Estimates, from a fitted model

For each compound: ML-estimated elastic constant C44 [GPa]; ML-estimated thermal conductivity [W/(m K)]; ML-estimated bulk modulus [gigapascals]
Nb₀.₄Mo₀.₆ 71 125 227
B3 F13 Na1 Rb3 7.8 1.22 17.4
TlCoF3 33.7 2.07 77
Ag1 Bi1 Cl6 Rb2 7.9 0.433 26.8
Ga0.03Mg0.97 18.6 87 36.0
B2 C1 Ni2 Sr1 61 32.3 150
Os₀.₄₄Ru₀.₅₆ 223 100 364
NbSmV 19.4 8.1 82
EuTi₀.₉₉Nb₀.₀₁O₃ (space group Pm3̄m) 112 4.91 188
Ag2 Re1 Se3 14.5 0.59 46.5
Mg₀.₉₆Fe₀.₀₄O₂H₂ 23.5 11.6 43.1
ordered Cd₀.₇Hg₀.₃S 14.4 2.22 59
KCl₀.₅₁Br₀.₄₉ 6.0 3.46 16.9
Bi6Br11 9.5 0.68 17.6
Ag1 Cs2 F6 Tb1 13.4 0.72 45.7
Al2 Hf3 S2 Te2 54 13.8 82
Pt2 S7 Y2 38.7 6.8 79
Fe1 Pt9 100 33.0 269
H2Zn 14.4 5.01 23.2
B2 C1 Co2 Gd1 73 22.2 181
V₃Ir₀.₂₉Co₀.₇₁ 95 21.6 215
EuTi₀.₆Nb₀.₄O₃ 89 3.07 170
Nb3 Se1 88 16.6 188
H2 O2 Sr1 12.0 8.1 31.8